Machine-learning estimates, not calculations

Cu2O (Pn-3m), N_int^-1, cuprite by ML-estimated r2SCAN → migration enthalpy 1.08 eV
TiO2, interstitially diffusing Zn with charge 0, anatase by ML-estimated r2SCAN → rate-limiting migration barrier 0.73 eV
CdTe (F-43m), O_Te with a neighbouring V_Te with charge +2, zinc-blende by ML-predicted r2SCAN → migration energy 1.44 eV
hexagonal La2O3, +1 state of As interstitial by ML-HSE06 → diffusion barrier 1.01 eV